A fitted model's guesses for real and hypothetical materials (not first-principles results)

lithium thallium lead fluoride (LiTlPbF6) (P312) by ML-DFT (r2SCAN) → predicted least direct gap 3.55 eV
Se4H7ClN2Na2O4S (Imma) by ML-r²SCAN+rVV10 → predicted least direct gap 2.54 eV
Ba12Hf6Zr5TiO36 (C2/m) by ML-r²SCAN+U+rVV10 → predicted least direct gap 3.37 eV
OH7BiN9 (I41/amd) by ML-hybrid DFT (HSE06) → predicted least direct gap 1.42 eV
In2Ti3OF12 (C2) by ML-DFT (r2SCAN) → predicted least direct gap 2.28 eV
C22H38Cl2O8V2Te (P-1) by ML-r²SCAN+rVV10 → predicted least direct gap 2.15 eV
silver rhodium fluoride (Ag5RhF8) (P-3m1) by ML-hybrid DFT (HSE06) → predicted least direct gap 2.32 eV
barium zirconium telluride (Ba2ZrTe4) (Pbam) by ML-hybrid DFT (HSE06) → predicted least direct gap 0.87 eV
Gd6Y2Zn3MoO18 (P1) by ML-hybrid DFT (HSE06) → predicted least direct gap 3.27 eV
calcium zinc zirconium sulfide (Ca2ZnZrS5) (Cmc2_1) by ML-hybrid DFT (HSE06) → predicted least direct gap 1.85 eV
GdCd2ScS5 (Cm) by ML-r²SCAN+rVV10 → predicted least direct gap 1.98 eV
barium calcium magnesium phosphide (BaCaMgP2) (Cmc2_1) by ML-r²SCAN+rVV10 → predicted least direct gap 1.30 eV